| Formula | Symmetry | System | Functional | Result |
|---|---|---|---|---|
| Rb5Tm4Si4O16Cl | I-4 | at 300 K | ML-DFT (r2SCAN) | median relaxation time of heat-carrying phonons 9 ps |
| Cs₃Rb₃S₂Br₂ | #62 | - | ML-DFT (r2SCAN) | bandgap (r2SCAN, SOC not included) 2.7 eV |